At the ML-r2SCAN level, Ca$_2$Pd$_2$Al (space group #15) shows a shear modulus μ of 30 GPa.
According to ML-r2SCAN, CaSr$_2$Si$_6$O$_{16}$·5H$_2$O (space group #4) has a shear modulus μ of 32 GPa.
At the ML-r2SCAN+rVV10 level, Nd$_5$AgSe$_8$ (space group #82) shows a shear modulus μ of 29 GPa.
At the ML-r2SCAN level, Tb$_2$CdSn$_2$ (space group #127) shows a shear modulus μ of 39 GPa.
According to ML-r2SCAN+rVV10, PdBi$_3$ (space group #62) has a shear modulus μ of 13 GPa.
According to ML-r2SCAN+rVV10, Mn$_2$SiS$_3$ (space group #36) has a shear modulus μ of 19 GPa.
At the ML-PBEsol level, tantalum diphosphide (TaP$_2$) (space group #180) shows a shear modulus μ of 118 GPa.
At the ML-r2SCAN+U level, Ni(NO3)2 (space group Pmn21) shows a shear modulus μ of 16 GPa.
According to ML-r2SCAN, Ca$_9$ZnSi$_2$Ni$_{24}$ (space group #160) has a shear modulus μ of 50 GPa.
According to ML-r2SCAN, YZn$_2$Rh$_3$ (space group #164) has a shear modulus μ of 59 GPa.
According to ML-r2SCAN, Mn$_6$Cr$_5$Co$_3$Rh$_{10}$ (space group #47) has a shear modulus μ of 95 GPa.
At the ML-r2SCAN+rVV10 level, Li$_2$Sn$_6$Ir$_6$Ru$_3$ (space group #123) shows a shear modulus μ of 85 GPa.